{"compound": "SnCo₃Se₄", "space_group": "P3̄m1", "method": "ML-r2SCAN+rVV10", "estimated band gap [eV]": 0.00}
{"compound": "defect chalcopyrite zinc indium telluride", "system": "Te vacancy (V_Te) diffusion, ion charge: -2, path: the easiest", "method": "ML-r2SCAN+rVV10 on a learned potential's paths", "migration barrier [eV]": 1.22}
{"compound": "rock-salt neptunium monoselenide(100)", "method": "ML-r2SCAN+rVV10", "work function [eV]": 2.74}
{"compound": "TbTlS₂", "space_group": "R3̄m", "system": "H interstitial (Hᵢ)", "method": "an ML model of the study of a defect (r2SCAN+rVV10, against HSE06's band edges)", "remark": "further charges may be stable", "defect's formation energy in mid-gap, under the growth that favours it [eV]": 1.64}
{"compound": "film of NbO on BP (110)", "method": "ML-r²SCAN", "interface energy [J/m²]": -0.08}
{"compound": "Te (101̄0) with an AlB₂ (101̄2) overlayer", "method": "ML-r2SCAN+rVV10 with HSE06 band edges", "remark": "this method failed a lab check", "electron barrier [eV]": 0.34}
{"compound": "amorphous Ag11Se40Te49", "method": "ML-r2SCAN+rVV10", "remark": "a learned potential made the glass", "Young's modulus [GPa]": 22.8}
{"compound": "C₁₂H₁₅NO₄", "space_group": "P1̄", "system": "C vacancy (V_C) diffusion, ion charge: 3, path: the easiest", "method": "ML-HSE06 on a learned potential's paths", "migration barrier [eV]": 1.02}
{"compound": "PtRuRh(101)", "space_group": "I4mm", "method": "an ML model of the study of adsorption in HSE06 (starting from r2SCAN's structures)", "adsorption energy of Cl by HSE06 [eV]": -1.28}
{"compound": "wolframite-type nickel(II) tungstate", "system": "neutral O vacancy (VO), O-rich conditions", "method": "ML-r²SCAN", "defect formation energy [eV]": 5.14}
{"compound": "In₃CaO₃As", "space_group": "Pm3̄m", "method": "ML-r²SCAN", "bulk modulus [GPa]": 92}
{"compound": "Sn3TeSe2", "space_group": "P21/c", "system": "temperature: 300", "method": "ML-r2SCAN+rVV10", "mean lattice thermal conductivity with one isotope of each element at 300 K by the Boltzmann equation in r2SCAN [W/(m K)]": 1.02}